Estimated by a model fitted to DFT

ML-r²SCAN+rVV10 run on monoclinic TaTe2 (20-1)/tetragonal Pd4Se (001) junction finished: work of separation W_sep = 1.69 J m⁻²
ML-r²SCAN+rVV10 run on cubic YZn (110)/cubic V3Sn (100) junction finished: work of separation W_sep = 2.79 J m⁻²
ML-r²SCAN+rVV10 run on orthorhombic Cu2SnTe3 (010)/face-centered cubic Rh (110) junction finished: work of separation W_sep = 2.53 J m⁻²
ML-r²SCAN+rVV10 run on cubic TiIr3 (100)/inverse perovskite K3AuO (110) junction (remark: this method failed a lab check: work of separation) finished: work of separation W_sep = 0.76 J m⁻²
ML-r²SCAN+rVV10 run on Fm-3m Pb(111) on R-3m RbNdS2(10-14) (remark: this method failed a lab check: work of separation) finished: work of separation W_sep = 0.41 J m⁻²
ML-r²SCAN+rVV10 run on P63/mmc CuScO2(11-22) on P-4m2 Ga2AsP(100) [zincblende (110)] finished: work of separation W_sep = 1.18 J m⁻²
ML-r²SCAN+rVV10 run on hexagonal Ti2AlC (0001)/tetragonal Bi2O2Te (112) junction (remark: this method failed a lab check: work of separation) finished: work of separation W_sep = 4.38 J m⁻²
ML-r²SCAN+rVV10 run on Cmcm YSi(111) on I41md TaAs(103) finished: work of separation W_sep = 1.99 J m⁻²